Output of a DFT surrogate for possibly hypothetical materials (not calculations)

ML-r2SCAN+rVV10 run on 53.8B₂O₃·26.2SrO·20SiO₂ glass (remark: a learned potential made the glass) finished: energy of formation from the elements = -2.76 eV per atom
ML-r2SCAN+rVV10 run on Ge₂₈Te₂₈Se₄₄ glass (remark: a learned potential made the glass) finished: energy of formation from the elements = -0.10 eV per atom
ML-r2SCAN run on amorphous Fe80B16P4 (remark: a learned potential made the glass) finished: energy of formation from the elements = 0.01 eV per atom
ML-r2SCAN+rVV10 run on Si₅₉H₄₁ glass (at.%, 2.170 g/cc) (remark: a learned potential made the glass) finished: energy of formation from the elements = 0.23 eV per atom
ML-r2SCAN+rVV10 run on 73.1Bi₂O₃·12La₂O₃·14.8SiO₂ glass (remark: a learned potential made the glass) finished: energy of formation from the elements = -1.78 eV per atom
ML-r2SCAN+rVV10 run on Al₁₆C₆₅H₁₉ glass (2.053 g/cc) (remark: a learned potential made the glass) finished: energy of formation from the elements = 0.26 eV per atom
ML-r2SCAN run on amorphous Fe65Hf18Si17 (remark: a learned potential made the glass) finished: energy of formation from the elements = -0.13 eV per atom
ML-r2SCAN+rVV10 run on Si₀.₄₄Ba₀.₃₉Al₀.₁₇O₀.₄₆₉N₀.₇₀₄ glass (remark: a learned potential made the glass) finished: energy of formation from the elements = -1.98 eV per atom
ML-r2SCAN+rVV10 run on amorphous Hf73Pb27 oxide (remark: a learned potential made the glass) finished: energy of formation from the elements = -3.21 eV per atom
ML-r2SCAN+rVV10 run on amorphous Si95Al5 oxynitride with 60% N (remark: a learned potential made the glass) finished: energy of formation from the elements = -1.73 eV per atom
ML-r2SCAN run on amorphous Co48Fe23Zr19Nb10 (remark: a learned potential made the glass) finished: energy of formation from the elements = 0.00 eV per atom
ML-r2SCAN+rVV10 run on Si₅₇C₂₂O₇H₁₄ glass (2.380 g/cc) (remark: a learned potential made the glass) finished: energy of formation from the elements = -0.13 eV per atom
ML-r2SCAN+rVV10 run on Hf₀.₈Lu₀.₂O₁.₄₂₉N₀.₃₁₄ glass (remark: a learned potential made the glass) finished: energy of formation from the elements = -3.36 eV per atom
ML-r2SCAN+rVV10 run on Si₀.₇₈Zr₀.₂₂O₀.₆₈₇N₀.₈₇₅ glass (remark: a learned potential made the glass) finished: energy of formation from the elements = -1.96 eV per atom
ML-r2SCAN+rVV10 run on amorphous Ge47Ag27Te26 (remark: a learned potential made the glass) finished: energy of formation from the elements = 0.13 eV per atom
ML-r2SCAN+rVV10 run on 57.5Al₂O₃·42.5ZrO₂ glass (remark: a learned potential made the glass) finished: energy of formation from the elements = -3.35 eV per atom
ML-r2SCAN+rVV10 run on (In₂O₃)₀.₆₈(B₂O₃)₀.₃₂ glass (remark: a learned potential made the glass) finished: energy of formation from the elements = -2.04 eV per atom
ML-r2SCAN+rVV10 run on 71.2ZnO·13Ga₂O₃·15.8GeO₂ glass (remark: a learned potential made the glass) finished: energy of formation from the elements = -1.71 eV per atom
ML-r2SCAN+rVV10 run on Si₀.₅₈B₀.₂₉La₀.₁₃O₁.₂₁₅N₀.₃₈₄ glass (remark: a learned potential made the glass) finished: energy of formation from the elements = -2.47 eV per atom
ML-r2SCAN+rVV10 run on amorphous Si64Au36 oxynitride with 28% N (remark: a learned potential made the glass) finished: energy of formation from the elements = -1.92 eV per atom
ML-r2SCAN+rVV10 run on As₄Te₇Se₈₉ glass (remark: a learned potential made the glass) finished: energy of formation from the elements = 0.09 eV per atom
ML-r2SCAN+rVV10 run on 69.3SiO₂·15.7B₂O₃·15Y₂O₃ glass (remark: a learned potential made the glass) finished: energy of formation from the elements = -3.07 eV per atom
ML-r2SCAN+rVV10 run on 87.6SiO₂·9.3CaO·3.1P₂O₅ glass (remark: a learned potential made the glass) finished: energy of formation from the elements = -2.96 eV per atom
ML-r2SCAN+rVV10 run on amorphous Ge47As13Te40 (remark: a learned potential made the glass) finished: energy of formation from the elements = 0.09 eV per atom